Rough figures, taken from calculations and perturbed at random

approximate HSE06 predicts that a complex of the H_i defect and interstitial H at nearest-neighbour separation in cassiterite (SnO2) has a neutral binding energy of -0.4 eV.
approximate HSE06 gives the C_O-W_Hf complex in monoclinic HfO2 [P21/c] (remark: C_O–W_Hf can rearrange into a lower defect) a stabilization energy of the pair in C_O(-2) + W_Hf(-1) → C_O–W_Hf(-3) of 0.07 eV.
approximate HSE06 predicts that silicon on the zirconium site beside a carbon atom occupying an oxygen site in monoclinic ZrO2 has a pair binding energy (C_O(+3) + Si_Zr(0) → C_O–Si_Zr(+3)) of 2.53 eV.
approximate HSE06 gives the Re_Mo substitutional defect adjacent to an extra H atom between lattice sites in bulk 2H-MoS2 (remark: the donor level of Re_Mo is probably too deep) a charge-neutral pair binding energy of 0.98 eV.